Estimates, from a fitted model

compound | ML-estimated mean atomic volume [Å³]
Sr$_2$Te$_{18}$As$_3$Se$_5$: 30.9
MnPd$_2$P (manganese palladium phosphide): 14.21
Pb0.63Sr0.37Ti0.995Mn0.005O3: 12.39
NbCoSi (niobium cobalt silicide): 13.44
K$_3$Fe$_3$As$_{0.15}$P$_{3.85}$H$_2$O$_{17}$: 12.39
Mo2Ga0.96Al0.04C: 13.07
Ag$_7$B$_2$Pd$_4$: 14.62
Y6Cd3MoWSe16: 24.4
Hg$_2$As$_2$H$_4$S$_9$: 20.1
CdMg6Sn6: 24.9
Rb$_9$GdS$_6$ (rubidium gadolinium sulfide): 35.8
Yb-Mg-Al compound YbMgAl: 24.2
Tm$_3$SIn$_4$: 23.6
BaNd1.5Yb0.5ZnO5: 14.48
Pr$_{0.3}$La$_{1.7}$MgSnO$_6$: 13.01
Pt-Mo compound Pt$_3$Mo: 14.88